Estimates, from a fitted model

Columns: ML-estimated atomic volume Ω [Å³]; ML-estimated Debye temperature [K]
H3WSe3ClO: 18.9 165
intermetallic Cs3PrBi2: 49 99.0
KYAg2S3: 23 242
Er6BiS4: 23 237
Yb2Au5F21 (ytterbium gold fluoride): 15.2 172
As2FeO7Rb: 14.6 366
V0.1Nb0.9S2 (vanadium niobium sulfide): 19.2 305
PH3MgGe2O3: 13.6 319
Ag3AlCl6 (silver aluminum chloride): 24 143
tetragonal CaRu0.82Mn0.18O3 (calcium ruthenium manganese oxide) (No. 140): 11.4 467
C8H8Cl2CoN2Se2: 13.0 230
La9Re5Co5: 24 154
CuN12P4Te12Br: 23 193
Pb9Ru4In9Zr15Ce6: 23 212
Na12B3As7: 25 229
As0.9Nb0.1CS3BrNF6: 18.3 166
Y6PtP7Fe2Si4: 18.2 395
Ag3P (silver phosphide): 17.5 203
Ba2CdN2 (barium cadmium nitride): 24 222
H6As5SeNClO4: 14.6 230
Nb7Al6C3 (niobium aluminum carbide): 14.5 482
ZnB4H6C2O4: 10.2 387
ZnKSFO4: 13.5 368
LiIn2F7 (lithium indium fluoride): 12.8 338